Rough figures, taken from calculations and perturbed at random

Compound; Symmetry; Case; Method; Remark; Result
α-quartz SiO2; -; complex of one S atom in place of a host O atom and C substituting for O at nearest-neighbour separation; approximate HSE06; -; binding energy evaluated at mid-gap 0.47 eV
4H-SiC; -; As substituting Si and migrating via a Si vacancy with charge +1; approximate r2SCAN; "The program warned of excitonic_instability at the lowest form or on the highest hop, so an electronic state may not be the lowest; At the highest saddle the closed shell isn't the lowest electronic state; If the spin changes on the way, to 2 unpaired electrons, the barrier in r2SCAN could be as low as 5.51 eV"; kinetic barrier to long-range diffusion (at least along [1 2 0]) 6.32 eV
alpha-Al2O3; R-3c; nearest-neighbor pair of Ti at an Al site and a Mg atom occupying an Al site; approximate HSE06; -; binding energy with pair and constituents neutral 3.37 eV
anatase TiO2; -; Mg_Ti-Y_Ti pair; approximate HSE06; "the host may rearrange around Mg_Ti–Y_Ti(+1); a lower state of Mg_Ti–Y_Ti(+1) may be missing; the host may rearrange around Mg_Ti–Y_Ti(0)"; transition level below conduction band (+1/0) 2.61 eV